Q: What does ML-r²SCAN give for Zr2NiAuCu2In2 (space group P-4m2)?
A: The stiffness coefficient c33 is 171 GPa.

Task: estimate the ML-r²SCAN result for SrBOF3 (space group P21/c) (300 K).
Answer: thermal diffusivity of the lattice 0.86 mm²/s

Q: What does ML-r²SCAN give for Ba6Sr3Mg4PdRu3 (space group P-31m)?
A: The spin-orbit-corrected formation energy per atom is -0.03 eV atom⁻¹.

Task: estimate the ML-r²SCAN result for Ta2NbSi2 (space group P4/mbm).
Answer: volume-normalized absorption cross section of a small nanosphere in water (400–700 nm) 13.7 μm²/μm³

Q: What does ML-r²SCAN give for Ti2Ru3Sn (space group P4/mmm)?
A: The ε″ (interband, 1.5 eV) is 24.2.

Task: estimate the ML-r²SCAN+U and HSE06 result for Sr2FeInO6 (space group P21/c).
Answer: frequency of the strongest IR mode 468 cm^-1

Q: What does ML-r²SCAN give for CaPt2P (space group Cm)?
A: The cohesive energy of the solid is 5.25 eV atom⁻¹.

Task: estimate the ML-r²SCAN result for LaLiW2O8 (space group P-1).
Answer: predicted band-gap energy (incl. SOC) 4.01 eV

Q: What does ML-r²SCAN+rVV10 give for Sr5Ca3Se8 (space group R-3m)?
A: The Debye temperature is 297 K.

Q: What does ML-r²SCAN+rVV10 give for amorphous Si0.16Sb0.26Te0.58 (remark: a learned potential made the glass)?
A: The mean number of nearest neighbours is 2.7.

Q: What does ML-r²SCAN give for BaCu2S2 (space group P21/c) (at 300 K)?
A: The percentage contribution of tunneling to thermal conductivity is 19.8.

Task: estimate the ML-r²SCAN+rVV10 result for Os(0001) on Si-ended La2SiO5(010) (X1 oxyorthosilicate structure).
Answer: interfacial separation 2.12 Å

Task: estimate the ML-r²SCAN result for Y3Zn4 (space group P4/mnc).
Answer: mean phonon frequency 123 cm^-1

Task: estimate the ML-r²SCAN result for GaTaPtCu (space group F-43m).
Answer: volume-normalized absorption cross section of a small nanosphere in water (400–700 nm) 12.1 μm²/μm³

Task: estimate the ML-r²SCAN result for GaBi2O4Br (space group P4/mmm).
Answer: stiffness coefficient c33 77 GPa

Task: estimate the ML-r²SCAN result for Ta3Al3C (space group Fd-3m).
Answer: solar absorptance at zero transmittance 44.5 %